Machine-learning estimates, not calculations

## Si (Fd-3m), migration of interstitial Cr, diamond-cubic, charge +3
estimated r2SCAN results
migration enthalpy: 1.33 eV

## HfO2 (Pca21), nearest-neighbor pair of a N atom at an interstitial site and a P atom occupying an O site
ML-estimated HSE06 results
binding energy of the pair in charge state 0: 1.7 eV

## θ-Al2O3, nearest-neighbor pair of a Sn_Al substitution and boron substituting for aluminum
estimated HSE06 results
binding energy for E_F pinned at mid-gap: 0.2 eV

## 4H-SiC, B_Si-W_Si pair
ML-estimated HSE06 results
energy lowering upon pairing, B_Si(-1) + W_Si(+1) → B_Si–W_Si(0): 0.65 eV